Estimates, from a fitted model

For each compound: ML-estimated refractive index; ML-estimated band gap [eV]
Co2Na4Rb6Se7 2.00 1.8
CaO6PbSi2 1.85 4.7
As2MgSn 3.25 1.1
I3KNi 2.13 1.5
H5Mg2Rb 1.80 4.1
NaSrF3 1.39 10.4
potassium hydrogen selenite (KHSeO3) 1.63 4.9
AgCl3H4HgO2 (#62) 1.77 3.4
selane (H2Se) (#57) 1.86 4.1
Ca2H8I2O12S3 1.64 5.7
Ba2HLa2O10Sc3 2.04 5.0
DyO2ScSe 2.39 3.0
CuTi2S2(PS4)2 (P21/c) 2.82 1.3
O4P2Se4Sr3 2.08 2.7
Cd3H20I6C2N8 1.82 3.3
LiS2Tm 2.31 3.6